Estimates, from a fitted model

For each compound: ML-estimated band gap [electron-volts]; ML-estimated thermal expansion coefficient α [10⁻⁶ K⁻¹]; ML-estimated enthalpy of formation ΔH_f [eV/atom]; ML-estimated zero-frequency dielectric constant; ML-estimated Young modulus [GPa]
Cs$_{0.94}$Ag$_{0.06}$N$_{3}$ (cesium silver nitride) | 3.8 34.8 0.05 5.7 18
Na$_{3}$Ag$_{0.9}$Cs$_{0.1}$S$_{2}$ (sodium silver cesium sulfide) | 2.8 28.0 -1.07 8.4 37
HTa$_{3}$(WO$_{6}$)$_{2}$ | 1.8 4.6 -2.54 31.8 230
CsBCdTe₃ | 1.9 23.4 -0.47 8.8 20
Li$_{2}$MgGe (lithium magnesium germanide) | 0.9 23.4 -0.42 21.0 80
Cs$_{0.95}$K$_{0.05}$SbS$_{2}$O$_{8}$ | 4.6 23.4 -1.68 11.8 33
Ba$_{0.25}$Sr$_{0.75}$HgS$_{2}$ (barium strontium mercury sulfide) | 2.1 13.8 -1.32 17.3 53
K$_{2}$Cd(SO$_{3}$)$_{2}$ | 5.3 23.0 -1.76 7.9 47